compound	symmetry	system	method	remark	result
zinc blende OZn	-	Al<sub>Zn</sub> center, optimal growth conditions for forming the defect	ML-r2SCAN with HSE06 band edges	further charges may be stable	defect formation energy with E<sub>F</sub> halfway between the VBM and CBM -1.1 eV
amorphous Zr0.7Sr0.3O1.7 on SiGe	-	-	ML-r2SCAN with hybrid band edges	a learned potential made the glass; this method failed a lab check	conduction band offset (CBO, Zr<sub>0.7</sub>Sr<sub>0.3</sub>O<sub>1.7</sub> relative to SiGe) 1.9 eV
orthorhombic perovskite InO<sub>3</sub>Y	-	O<sub>i</sub> center	ML-HSE06 hybrid DFT	further charges may be stable	charge-state transition level (+1/0) referenced to the VBM 0.7 eV
rhombohedral Hf<sub>2</sub>NTi	R-3m, no. 166	Vac<sub>N</sub><sup>0</sup> center, N-rich regime	ML-r2SCAN meta-GGA	-	ΔE<sub>f</sub> 4.3 eV
rhombohedral LaNaSe<sub>2</sub>	R-3m, no. 166	-	ML-r2SCAN and r2SCAN+rVV10	-	static ε<sub>r</sub> 14
orthorhombic Ni<sub>6</sub>Pd<sub>6</sub>Y	Immm, no. 71	-	ML-r2SCAN meta-GGA	-	ω<sub>p</sub> 3.8 eV
monoclinic GaInO<sub>5</sub>Sr<sub>2</sub>	P2<sub>1</sub>/c, no. 14	-	ML-r2SCAN meta-GGA	-	E<sub>form</sub> -2.5 eV per atom
triclinic AlNO<sub>4</sub>	P-1, no. 2	-	ML-r2SCAN+U+rVV10, with HSE06's ε∞	-	static ε<sub>r</sub> 5.0